Estimated by a model fitted to DFT

Crystal, Space group, System, Theory, Remark, Result
silicon, -, "complex of an extra, interstitial chlorine atom and interstitial oxygen", ML-HSE06, -, reaction energy gain for Cl_i(+1) + O_i(0) → Cl_i–O_i(+1) 0.72 eV
ZrSiO4, -, "+3 state of La in interstitial configuration, zircon-type", ML-r2SCAN, -, migration barrier 1.31 eV
InP, -, "P-site I with an adjacent P vacancy carrying total charge -1, zinc-blende", estimated r2SCAN, -, long-range migration barrier 2.62 eV
Ga2O3, C2/m, "Ni migration by the vacancy mechanism, β-phase, on Ga's site, paired with a vacancy of Ga, charge -3", ML-estimated HSE06, -, diffusion barrier 2.01 eV
bixbyite In2O3, -, As on O's site next to Zr on In's site, estimated HSE06, -, binding energy with pair and constituents neutral 1.11 eV
cubic Y2O3, -, nearest-neighbor pair of a Be atom at an interstitial site and Ge in place of one Y atom, estimated HSE06, shallow levels aren't counted, position of the -1/-3 level above the VBM 5.2 eV
zinc-blende GaAs, -, Cu_Ga-Mg_Ga complex, ML-HSE06, shallow levels aren't counted, thermodynamic charge transition level (-2/-3) from the valence band 0.86 eV
wurtzite GaN, P63mc, "interstitial N next to interstitial vanadium (V, which isn't a vacancy)", ML-HSE06 hybrid DFT, shallow levels aren't counted, E(2+/+) - E_VBM 2.13 eV
baddeleyite-type HfO2, -, vacant oxygen site beside sodium substituting for hafnium, ML-HSE06, -, stabilization energy of the pair in Na_Hf(0) + v_O(+2) → Na_Hf–v_O(+2) 1.06 eV
diamond, -, Al on the C sublattice with F at an interstitial site as its nearest neighbour, ML-predicted HSE06, -, binding energy for all-neutral constituents 3.03 eV
alpha-quartz SiO2, P3221, P_Si-Na_i complex, surrogate HSE06, shallow levels aren't counted, 0/-2 charge-state transition energy above the VBM 7.5 eV
zinc-blende SiGe, F-43m, "Se_Ge-Sr_Si pair, an ordered alloy", ML-predicted HSE06, -, binding energy (positive if they attract) (Se_Ge(+2) + Sr_Si(-1) → Se_Ge–Sr_Si(+1)) 1.8 eV